monoclinic Mg₂Si₂As₃P (C2), oxygen substitutional on arsenic by ML-DFT-HSE06 (remark: further charges may be stable) => (+1/0) donor level above the valence band 0.86 eV
trigonal RaSr₂Te₃ (P-3m1), radium-on-strontium antisite by ML-DFT-HSE06 (remark: further charges may be stable) => (+1/0) donor level above the valence band 0.01 eV
orthorhombic Rh₂ZnGeSe₂N₂ (Pmn2₁), manganese substitutional on rhodium by ML-r²SCAN with HSE06 band edges (remark: further charges may be stable) => (+1/0) donor level above the valence band 0.47 eV
tetragonal BaSrCu₂S₃ (I4mm), chlorine substitutional on sulfur by ML-r²SCAN with HSE06 band edges (remark: further charges may be stable) => (+1/0) donor level above the valence band 2.02 eV
orthorhombic Sr₂MgAs₂ (Cmc2₁), dysprosium substitutional on strontium by ML-r²SCAN+rVV10 with HSE06 band edges (remark: further charges may be stable; 4f levels left out) => (+1/0) donor level above the valence band 1.82 eV
monoclinic YCuSe₂ (C2/m), tantalum substitutional on yttrium by ML-r²SCAN with HSE06 band edges (remark: further charges may be stable) => (+1/0) donor level above the valence band 0.99 eV
hexagonal B₆O₃N₄ (P6₃/m), vacant oxygen site by ML-r²SCAN with HSE06 band edges (remark: further charges may be stable) => (+1/0) donor level above the valence band 1.96 eV
MgAl2SiN4 (I-42m), As on Si's site by ML-DFT-HSE06 (remark: further charges may be stable) => (+1/0) donor level above the valence band 4.06 eV